formula	symmetry	functional	hole effective mass along the c axis [m0]
FrBeH₃	P2₁/c, #14	ML-r²SCAN	1.8
KScMnTe₃	Cmcm, #63	ML-r²SCAN	1.5
Cs3KMn2Cl8	P-3m1	ML-r²SCAN+U	13
CaAgGaS₃	C2, #5	ML-r²SCAN	0.8
SrCa₂As₂	P-3m1, #164	ML-r²SCAN+rVV10	0.4
CuCF6	R-3	ML-r²SCAN+U	3
Sr₂GaAlSe₅	Cmc2₁, #36	ML-r²SCAN+rVV10	1.9
NaCaBiBr₆	P2₁, #4	ML-r²SCAN+rVV10	4
NaPdGaO₄	Imma, #74	ML-r²SCAN	3.0
Sc₂GeO₄	P-3m1, #164	ML-r²SCAN+U	1.5
Sr₄SnAs₄	P4₂/nmc, #137	ML-r²SCAN+rVV10	1.6
Cs₂KBi₂Br₉	R3, #146	ML-r²SCAN+rVV10	0.8
BiV₂Te₃I	P3m1, #156	ML-r²SCAN	7
Mg₂SnS₄	Cmmm, #65	ML-r²SCAN+rVV10	0.9
RbAuPSeS2	C2/m	ML-r²SCAN+rVV10	1.2
Tl₂TeI₂Cl₄	I4/m, #87	ML-r²SCAN+rVV10	0.9